Task: estimate the ML-r2SCAN result for CuSrZn3 (space group I4mm).
Answer: elastic constant (C44) 26.5 GPa

Task: estimate the ML-r2SCAN result for Cu2LaPd4 (space group I4/mmm).
Answer: elastic constant (C44) 29.5 GPa

Q: What does ML-r2SCAN give for AlPdPtY (space group P-6m2)?
A: The elastic constant (C44) is 43.5 GPa.

Q: What does ML-r2SCAN give for Zr3CoNiRhAl3 (space group P3m1)?
A: The elastic constant (C44) is 79.5 GPa.